RbTi4Si9Ni16 (C2, No. 5), (021) slab by ML-r2SCAN -> work function 3.8 eV
a-Se0.65Sb0.3Si0.03Ga0.02 by ML-r²SCAN+D3 (remark: a learned potential made the glass) -> formation energy -0.2 eV/atom